Fe3Ru2Pt3 in Immm
functional: ML-r²SCAN
formation energy: -0.15 eV/atom

amorphous N61B39 oxide
functional: ML-r²SCAN with HSE06's shift
remark: a learned potential made the glass; this method failed a lab check
predicted Tauc gap: 4.54 eV

fcc Rh (110) on top of β-PbF₂ (111)
functional: ML-r²SCAN+rVV10 with HSE06 band edges
remark: this method failed a lab check
electron barrier: 2.38 eV

TmZn4Sn2 in P-42m
functional: ML-r²SCAN
plasma frequency: 4.51 eV

tetragonal Nb₅Se₄ (100)/hexagonal Mg (0001) interface
functional: ML-r²SCAN+rVV10
remark: this method failed a lab check
work of separation: 0.67 J/m²

Br6 Np1 Pb1 in C2/m
functional: ML-r²SCAN+rVV10
hole mass: 1.48 m_e

Al1 As4 Ta1 Zn2 in Pmn2₁
functional: ML-r²SCAN
hole mass: 0.61 m_e

YPt2 on ZnO(000-1)
functional: ML-r²SCAN with HSE06 band edges
remark: this method failed a lab check
electron barrier: -0.06 eV

monolayer SnS on Cd(0001)
functional: ML-r²SCAN+rVV10
unrelaxed work of separation: 0.52 J/m²

Bi3 O2 Ti4 in P4/mmm
functional: ML-r²SCAN
plasma frequency: 3.29 eV

ordered Ti₀.₇₅Zr₀.₂₅O₂ in P1, oxygen vacancy (V_{O}) diffusion, ion charge: -2, path: the easiest
functional: ML-r²SCAN on a learned potential's paths
migration barrier: 0.75 eV

Ni (001)/Ta₃N₅ (110) interface
functional: ML-r²SCAN+rVV10
remark: this method failed a lab check
work of separation: 2.42 J/m²